Values estimated by a neural network for possibly hypothetical materials

* CaBr2 (calcium bromide) [Pnnm, orthorhombic]: ML-r²SCAN+rVV10 and r²SCAN electron polaron mass 1.68 m_e
* Ag2TeSe2S [Cc, monoclinic]: ML-r²SCAN+rVV10 and r²SCAN electron polaron mass 0.43 m_e
* SrY2Se2S2 [Cccm]: ML-r²SCAN+rVV10 and r²SCAN electron polaron mass 0.87 m_e
* Y2Hf2O5Se2 [I4/mmm]: ML-r2SCAN electron polaron mass 1.32 m_e
* CaAu2O4 [I41/a]: ML-r2SCAN electron polaron mass 3.69 m_e
* KNaPrSbO5 [P4/nmm, tetragonal]: ML-r2SCAN electron polaron mass 0.87 m_e
* KTe (dipotassium ditelluride) [Pca21, orthorhombic]: ML-r²SCAN+rVV10 and r²SCAN electron polaron mass 0.99 m_e
* K9ICl2O15 [P-3m1]: ML-r2SCAN electron polaron mass 2.13 m_e
* Sr3CaBi2O9 [P-1, triclinic]: ML-r2SCAN electron polaron mass 0.79 m_e
* Hg2SnSiP4 [I-4]: ML-r2SCAN electron polaron mass 0.071 m_e
* Mg2Hg3TeS4 [I-4m2]: ML-r²SCAN+rVV10 and r²SCAN electron polaron mass 0.125 m_e
* Y6Hf2Zr4Te6O15 [P-1, triclinic]: ML-r2SCAN electron polaron mass 1.31 m_e
* LiBa3As2H [Pnma, orthorhombic]: ML-r2SCAN electron polaron mass 1.29 m_e
* Sr2OSe [P4/nmm, tetragonal]: ML-r²SCAN+rVV10 and r²SCAN electron polaron mass 0.67 m_e
* Ba3SrZnPb3F16 [Ima2, orthorhombic]: ML-r2SCAN electron polaron mass 5.8 m_e
* Ca21Mg3Te8S16 [P-1, triclinic]: ML-r²SCAN+rVV10 and r²SCAN electron polaron mass 0.70 m_e
* Tb3InS6 [Pnnm, orthorhombic]: ML-r2SCAN electron polaron mass 0.76 m_e
* Zn2SnGeP4 [I-4]: ML-r2SCAN electron polaron mass 0.278 m_e
* BaAg2GeS4 [I222]: ML-r2SCAN electron polaron mass 0.376 m_e
* La2LuS2F5 [P4/nmm, tetragonal]: ML-r2SCAN electron polaron mass 1.21 m_e
* BaNiB2O5 [C2, monoclinic]: ML-r2SCAN electron polaron mass 11.3 m_e
* NaSiIO6 [P312]: ML-r2SCAN electron polaron mass 1.16 m_e
* Al4Te3S3 [Cmcm]: ML-r2SCAN electron polaron mass 0.59 m_e
* Mg2Re2Te5 [R-3, rhombohedral]: ML-r²SCAN+rVV10 and r²SCAN electron polaron mass 0.98 m_e